Surrogate-model predictions

crystal  symmetry  case  method  migration barrier [eV]
orthorhombic disilicon dinitride oxide  -  migration of the Bi interstitial, +1 charge state  ML-r²SCAN  1.01
θ-alumina  -  migration of the Mn interstitial, +3 charge state  surrogate r²SCAN  0.9
HfO2  P21/c  Al migration by the interstitial mechanism, monoclinic, charge +1  ML-estimated HSE  2.71
bixbyite indium oxide  -  diffusion of the Te_O-V_O complex, +2 charge state  ML-estimated r²SCAN  2.78
diamond-cubic carbon  -  diffusion of the Be_C-V_C complex, +2 charge state  estimated HSE  4.26
rhombohedral yttrium oxyfluoride  -  migration of the Sn interstitial, neutral  ML-estimated HSE  1.47
wurtzite zinc oxide  -  migration of the Cr interstitial, +2 charge state  ML-r²SCAN  0.87
monoclinic zirconia  -  migration of the Y interstitial, +3 charge state  surrogate HSE  2.18
orthorhombic yttrium fluoride  -  migration of the Cr interstitial, +1 charge state  ML-r²SCAN  1.29
anatase titanium dioxide  -  migration of the P interstitial, -1 charge state  ML-estimated r²SCAN  1.44
zinc-blende cadmium telluride  -  migration of the vanadium interstitial, +1 charge state  ML-HSE  0.75
bixbyite scandium oxide  -  migration of the Pt interstitial, +1 charge state  surrogate r²SCAN  1.35
zircon-type ZrSiO4  -  migration of the Fe interstitial, +2 charge state  ML-estimated HSE  0.45
ZnTe  F-43m  Co migration by the interstitial mechanism, zinc-blende, charge +2  ML-estimated r²SCAN  0.44
rhombohedral lithium tantalate  -  diffusion of the As_O-V_O complex, +1 charge state  surrogate r²SCAN  2.41
diamond-cubic germanium  -  diffusion of the Lu_Ge-V_Ge complex, -2 charge state  estimated HSE  1.99
wurtzite beryllium oxide  -  migration of the Ta interstitial, +3 charge state  surrogate r²SCAN  2.01
4H-silicon carbide  -  diffusion of the Lu_Si-V_Si complex, -1 charge state  ML-r²SCAN  4.31
Si3N4  P63/m  Ti migration by the interstitial mechanism, β-phase, charge +3  ML-r²SCAN  0.74
GaP  F-43m  Zr migration by the interstitial mechanism, zinc-blende, charge 0  ML-HSE  1.62
Rh  Fm-3m  Zr migration by the vacancy mechanism, fcc, on Rh's site, paired with a vacancy of Rh  estimated r²SCAN  1.91
wurtzite gallium nitride  -  migration of the Cr interstitial, neutral  ML-predicted r²SCAN  1.24
fluorite-type calcium fluoride  -  diffusion of the Sc_Ca-V_Ca complex, -1 charge state  ML-HSE  2.47
zinc-blende boron nitride  -  migration of the Co interstitial, +3 charge state  ML-estimated r²SCAN  3.11
zinc-blende aluminum arsenide  -  migration of the Pd interstitial, neutral  ML-predicted r²SCAN  0.47
bulk 2H-tungsten disulfide  -  migration of the Ge interstitial, neutral  estimated HSE  0.98
zinc-blende boron arsenide  -  diffusion of the Y_B-V_B complex, -1 charge state  ML-estimated HSE  3.96
zinc-blende gallium antimonide  -  migration of the C interstitial, +2 charge state  ML-HSE  0.77
cuprite cuprous oxide  -  migration of the Mo interstitial, neutral  ML-estimated HSE  0.87
rutile tin dioxide  -  diffusion of the Y_Sn-V_Sn complex, -5 charge state  estimated HSE  2.78
α-quartz silica  -  migration of the Ga interstitial, +3 charge state  ML-estimated r²SCAN  0.19
garnet YAG  -  migration of the Sb interstitial, +5 charge state  estimated r²SCAN  2.1